Estimated by a model fitted to DFT

Ca_Al-Ba_Al in alpha-Al₂O₃ was studied in ML-estimated HSE06 (remark: shallow levels aren't counted), where its ε(+2/+1) − E_v equals 0.57 eV.
Within ML-HSE06, O_N-Ga_Si in sinoite (N₂OSi₂) (remark: shallow levels aren't counted) is found to have an ε(0/−2) − E_v of 5.4 eV.
Clᵢ-Re_In in bixbyite In₂O₃ was studied in surrogate HSE06 (remark: shallow levels aren't counted), where its ε(+2/+1) − E_v equals 2.33 eV.
Within surrogate HSE06, Nᵢ-Al_Hf in monoclinic HfO₂ (space group #14) (remark: shallow levels aren't counted) is found to have an ε(0/−2) − E_v of 3.07 eV.
N_As-Ag_Ga in zinc-blende AsGa was studied in estimated HSE06 (remark: shallow levels aren't counted), where its ε(−1/−2) − E_v equals 0.55 eV.
Within ML-estimated HSE06, Y_Ga-Al_Ga in GaInO₄Zn (space group #10) (atomically ordered alloy) (remark: shallow levels aren't counted) is found to have an ε(+1/0) − E_v of 0.11 eV.
Within estimated HSE06, Naᵢ-Hᵢ in C (space group #227) (remark: shallow levels aren't counted) is found to have an ε(+1/0) − E_v of 2.27 eV.
Te_O-I_O in alpha-quartz O₂Si was studied in ML-HSE06 (remark: shallow levels aren't counted), where its ε(+1/0) − E_v equals 5.82 eV.
As on O's site next to C on O's site in tetragonal SrTiO3 (space group I4/mcm) was studied in estimated HSE06 (remark: shallow levels aren't counted), where its ε(+3/+1) − E_v equals 2.56 eV.
Hᵢ-Li_Y in cubic O₃Y₂ (space group #206) was studied in estimated HSE06 (remark: shallow levels aren't counted), where its ε(−1/−3) − E_v equals 4.37 eV.
Within estimated HSE06, Coᵢ-Y_Zr in m-O₂Zr (remark: shallow levels aren't counted) is found to have an ε(+1/0) − E_v of 2.88 eV.
Within surrogate HSE06, C_Al-As_N in 2H-AlN (remark: shallow levels aren't counted) is found to have an ε(0/−1) − E_v of 4.01 eV.
Feᵢ-Mo_Si in diamond cubic Si (space group #227) was studied in ML-predicted HSE06 (remark: shallow levels aren't counted), where its ε(+2/+1) − E_v equals 0.47 eV.
Coᵢ-C_Ga in monoclinic Ga₂O₃ was studied in ML-predicted HSE06 (remark: shallow levels aren't counted), where its ε(+4/+3) − E_v equals 0.1 eV.
Within ML-estimated HSE06, Crᵢ-N_O in C-type O₃Sc₂ (remark: shallow levels aren't counted) is found to have an ε(+2/+1) − E_v of 2.2 eV.
V_Zn-F_S in zinc-blende SZn was studied in ML-predicted HSE06 (remark: shallow levels aren't counted), where its ε(+1/−1) − E_v equals 0.58 eV.
Within surrogate HSE06, N on O's site next to interstitial N in wurtzite ZnO (space group P63mc) (remark: shallow levels aren't counted) is found to have an ε(+2/+1) − E_v of 0.9 eV.
Within ML-predicted HSE06, v_O-Zn_Hf in ordered Hf₀.₅Zr₀.₅O₂ (space group #7) (atomically ordered alloy) (remark: shallow levels aren't counted) is found to have an ε(0/−2) − E_v of 4.18 eV.
N_Sb-F_Sb in zinc-blende GaSb was studied in ML-HSE06 (remark: shallow levels aren't counted), where its ε(+1/0) − E_v equals 0.27 eV.
Cᵢ-Br_O in α-quartz GeO₂ (space group #152) was studied in ML-HSE06 (remark: shallow levels aren't counted), where its ε(+1/−1) − E_v equals 4.12 eV.
Within ML-estimated HSE06, Hᵢ-Ta_La in rhombohedral AlLaO₃ (space group #167) (remark: shallow levels aren't counted) is found to have an ε(+1/0) − E_v of 4.18 eV.
Within ML-predicted HSE06, Fe on Sn's site next to Li on Sn's site in alpha-SnO (space group P4/nmm) (remark: shallow levels aren't counted) is found to have an ε(0/−1) − E_v of 0.6 eV.
Within surrogate HSE06, Sr_Si-Sb_C in 3C-CSi (remark: shallow levels aren't counted) is found to have an ε(0/−1) − E_v of 1.23 eV.
Clᵢ-Si_B in h-BN (space group #194) was studied in surrogate HSE06 (remark: shallow levels aren't counted), where its ε(0/−2) − E_v equals 4.81 eV.
Within ML-HSE06, Si_N-C_Ga in alpha-GaN (remark: shallow levels aren't counted) is found to have an ε(+2/+1) − E_v of 0.94 eV.
Cᵢ-F_Te in cubic TeZn was studied in ML-predicted HSE06 (remark: shallow levels aren't counted), where its ε(0/−1) − E_v equals 1.11 eV.
Fe_La-Fe_La in A-La₂O₃ was studied in ML-estimated HSE06 (remark: shallow levels aren't counted), where its ε(0/−1) − E_v equals 2.78 eV.
Within ML-estimated HSE06, Te_O-Sn_Ti in rutile O₂Ti (space group #136) (remark: shallow levels aren't counted) is found to have an ε(+6/+4) − E_v of 0.81 eV.
Within estimated HSE06, Feᵢ-Cd_W in 2H-Se₂W (space group #194) (remark: shallow levels aren't counted) is found to have an ε(−1/−2) − E_v of 1.38 eV.
Within estimated HSE06, Cu_W-Al_W in 2H-S₂W (remark: shallow levels aren't counted) is found to have an ε(0/−1) − E_v of 0.1 eV.
Mo on Be's site next to Ti on Be's site in wurtzite BeO (space group P63mc) was studied in surrogate HSE06 (remark: shallow levels aren't counted), where its ε(+3/+2) − E_v equals 2.81 eV.
Within ML-predicted HSE06, Cl on O's site next to Zn on Si's site in HfSiO4 (space group I41/amd) (remark: shallow levels aren't counted) is found to have an ε(+2/+1) − E_v of 0.43 eV.